# Output of a DFT surrogate for possibly hypothetical materials (not calculations)

When a film of orthorhombic SiS2(100) on trigonal AgScSe2(10-10) is calculated with ML-r2SCAN+rVV10 (remark: this method failed a lab check), the work of separation is 0.17 J/m^2.
When Im-3m Cr(100) on P-421m BaSe3(100) is calculated with ML-r2SCAN+rVV10 (remark: this method failed a lab check), the work of separation is 2.45 J/m^2.
When a film of cubic VH2(110) on fcc Li(100) is calculated with ML-r2SCAN+rVV10 (remark: this method failed a lab check), the work of separation is 1.85 J/m^2.
When a film of hexagonal CdSe(11-20) on tetragonal SnO2(110), fit 2 is calculated with ML-r2SCAN+rVV10 (remark: this method failed a lab check), the work of separation is 0.85 J/m^2.
We ran ML-r2SCAN+rVV10 on a film of hexagonal C(0001) on cubic BaZrO3(100) (remark: this method failed a lab check) and found that its work of separation is 0.44 J/m^2.
When a film of α2-Ti3Al(0001) on cubic Fe(110), fit 2 is calculated with ML-r2SCAN+rVV10 (remark: this method failed a lab check), the work of separation is 4.91 J/m^2.
When a film of tetragonal LaOCl(001) on SrIn(111) (Pm-3m) is calculated with ML-r2SCAN+rVV10 (remark: this method failed a lab check), the work of separation is 0.53 J/m^2.
When I4/mmm In(110) on F-43m HfPdSn(110) is calculated with ML-r2SCAN+rVV10 (remark: this method failed a lab check), the work of separation is 2.11 J/m^2.
We ran ML-r2SCAN+rVV10 on a film of rhombohedral Ni3Se2(01-12) on cubic C(100) (remark: this method failed a lab check) and found that its work of separation is 2.63 J/m^2.
We ran ML-r2SCAN+rVV10 on a film of γ′-Cu3Al(001) on tetragonal CuAu(110) (remark: this method failed a lab check) and found that its work of separation is 2.89 J/m^2.
We ran ML-r2SCAN+rVV10 on a film of bcc Mo(110) on trigonal Se(10-10) (remark: this method failed a lab check) and found that its work of separation is 3.65 J/m^2.
When I-4 Zr3Te(101) on I4/mcm Ta5Si3(110) is calculated with ML-r2SCAN+rVV10 (remark: this method failed a lab check), the work of separation is 3.89 J/m^2.
We ran ML-r2SCAN+rVV10 on P6/mmm TaB2(10-11) on Fm-3m Rh(100) (remark: this method failed a lab check) and found that its work of separation is 4.68 J/m^2.
When a film of cubic CoSi(111) on C15 ZrW2(111) is calculated with ML-r2SCAN+rVV10 (remark: this method failed a lab check), the work of separation is 5.66 J/m^2.
When a film of orthorhombic ScSi(001) on cubic GaN(111)A is calculated with ML-r2SCAN+rVV10 (remark: this method failed a lab check), the work of separation is 3.02 J/m^2.
We ran ML-r2SCAN+rVV10 on Fm-3m MgS(100) on F-43m LuNiSb(100) (remark: this method failed a lab check) and found that its work of separation is 1.07 J/m^2.
We ran ML-r2SCAN+rVV10 on a film of orthorhombic ZrTe5(010) on rosiaite-type PbSb2O6(10-11) (remark: this method failed a lab check) and found that its work of separation is 0.27 J/m^2.
When Fm-3m Rb2TeCl6(100) on I41/a CaWO4(101) is calculated with ML-r2SCAN+rVV10 (remark: this method failed a lab check), the work of separation is 0.42 J/m^2.
When a film of cubic Ti2C(100) on cubic ZnSe2(100), fit 2 is calculated with ML-r2SCAN+rVV10 (remark: this method failed a lab check), the work of separation is 2.93 J/m^2.
When Fd-3m Si(110) on P3112 V6C5(0001) is calculated with ML-r2SCAN+rVV10 (remark: this method failed a lab check), the work of separation is 3.89 J/m^2.
We ran ML-r2SCAN+rVV10 on a film of tetragonal AgTaF6(001) on tetragonal AgInS2(101) (remark: this method failed a lab check) and found that its work of separation is 0.63 J/m^2.
When a film of cubic In2O3(100) on cubic ZnAl2O4(100) is calculated with ML-r2SCAN+rVV10 (remark: this method failed a lab check), the work of separation is 3.18 J/m^2.
We ran ML-r2SCAN+rVV10 on a film of cubic YB12(111) on cubic YPt3(111) (remark: this method failed a lab check) and found that its work of separation is 4.76 J/m^2.
We ran ML-r2SCAN+rVV10 on a film of tetragonal TiGa3(101) on cubic LuS(100) (remark: this method failed a lab check) and found that its work of separation is 1.76 J/m^2.